Rough figures, taken from calculations and perturbed at random

Task: estimate the approximate HSE06 result for the Ca_Hf-Ca_Hf complex in monoclinic HfO2 in P21/c.
Answer: binding energy of the complex formed via Ca_Hf(-2) + Ca_Hf(-2) → Ca_Hf–Ca_Hf(-4) -0.71 eV